Estimated by a model fitted to DFT

Task: estimate the ML-predicted r2SCAN+rVV10 result for the aluminum(111)/Re-terminated rhenium diboride (0001) interface (remark: this method has passed no lab check, and failed one on pairs that react).
Answer: work of separation 4.78 J/m²

Task: estimate the ML-predicted r2SCAN+rVV10 result for Sb(0001) on TaN-ended Ta2N(11−21) (ε-Fe2N structure) (remark: this method has passed no lab check, and failed one on pairs that react).
Answer: work of separation 1.77 J/m²

Q: What does ML-predicted r2SCAN+rVV10 give for Pm3̄m YAg(111)/Fd3̄m LaNi₂(111)?
A: The work of separation is 2.66 J/m².

Q: What does ML-predicted r2SCAN+rVV10 give for P3̄m1 Sb₂Te(0001)/Pnma Ru₂Si(010)?
A: The work of separation is 1.64 J/m².